These calculated values have been blurred a little, so none is exact.

As for Sc migration by the vacancy mechanism in YOF (R-3m, rhombohedral, on Y's site, paired with a vacancy of Y, charge -3), the highest saddle-point energy for solute jumps with approximate HSE comes out at 2.3 eV.
The approximate r²SCAN result for the metastable transition level ε(2−/3−) measured from the VBM of the Zr_Hf-Vac_Hf complex in HfO2 (No. 29) (remark: Zr_Hf–v_Hf can rearrange into a lower defect) is 1.11 eV.
Q: What is the approximate HSE metastable transition level ε(+/0) measured down from the CBM for the La_Zr-Vac_O complex in O4SiZr (No. 141)? A: 2.13 eV.
Applied to the GeI2/MoS2 vdW heterojunction (remark: this method failed a lab check: barrier for holes), approximate r2SCAN+rVV10 with HSE06 band edges gives the valence-band edge of MoS2 above that of GeI2 as 0.5 eV.
If you need the minimum segregation energy for Ga in Ag at 900 K, approximate r²SCAN gives -0.3 eV.
The substitutional impurity energy on the germanium site in the bulk region of Si0.5Ge0.5, referenced to the principal interface site obtained with approximate r²SCAN for B_Ge or B_Si at the Si0.5Ge0.5/Si(111) interface (1.95×10¹⁴ atoms/cm²) (remark: the alloy is an ordered stand-in) is about 0.00 eV.
We consider Cd on Ga's site next to P on N's site in wurtzite GaN (P63mc) (remark: Cd_Ga–P_N(+5) can rearrange into a lower defect; Cd_Ga–P_N(+5) may not be converged; Cd_Ga–P_N(+4) can rearrange into a lower defect; Cd_Ga–P_N(+4) may not be converged; Cd_Ga–P_N can rearrange into a lower defect), for which the approximate HSE transition level ε(5+/4+) measured from the VBM is 0.9 eV.
Based on approximate HSE, the association energy for Fermi level at the valence band maximum (isolated defects minus complex) for the Ga_Sn-N_O complex in alpha-OSn (No. 129) is estimated at about 0.7 eV.
Method: approximate r²SCAN; property: impurity segregation energy (interface minus bulk GaAs); structure: substitutional Al on the Ga or In site at the In0.25Ga0.75As/GaAs(001) heterointerface (0.78×10¹⁴ atoms/cm²); value: 0.0 eV.
Going by approximate r²SCAN, the work per unit area to separate the interface without relaxation for a film of Ru3In on a-SiO2 (remark: a learned potential made the glass) should be 0.05 J m⁻².
When aluminum diffusing interstitially in InP (singly positive) is treated with approximate HSE, the migration energy (E_m) for three-dimensional transport is 0.84 eV.
Result for a cubic PbTiO3(100)/orthorhombic Bi2TeO6(010) junction, approximate r2SCAN+rVV10 with HSE06 band edges level, conduction-band edge of PbTiO3 above that of Bi2TeO6: about 0.61 eV.
The approximate r2SCAN with HSE06 band edges prediction for the hole Schottky barrier of a film of crystalline MoNbC2 on a-HfO2 (remark: a learned potential made the glass; doubtful) is about 3.25 eV.
Evaluating the metastable transition level ε(0/−) measured from the VBM for Al on Hf's site next to Y on Hf's site in monoclinic HfO2 (P21/c) (remark: the host may rearrange around Al_Hf–Y_Hf(0)) with approximate r²SCAN gives 0.47 eV.
Within approximate r²SCAN, the highest saddle-point energy for solute jumps for vacancy-assisted diffusion of substitutional zirconium on indium sites in InP (doubly negative) comes to 0.57 eV.
The predicted energy at the substitutional site in the third Si atomic layer relative to the main interface site for the GaP/Si(001) heterojunction with B replacing an interfacial Si atom (1.69×10¹⁴ atoms/cm²), using approximate r²SCAN, is 0.10 eV.
Note that the approximate HSE migration energy (E_m) for three-dimensional transport for S migration by the interstitial mechanism in Y2O3 (Ia-3, bixbyite, charge -2) (remark: In r2SCAN a form with the displaced host atom further from the guest, or the host further rearranged, lies up to 1.1 eV below the lowest compact form) is about 1.10 eV.
We report the approximate HSE metastable transition level ε(+/0) measured down from the CBM for the Cu_Zn-N_O complex in OZn as about 1.84 eV.
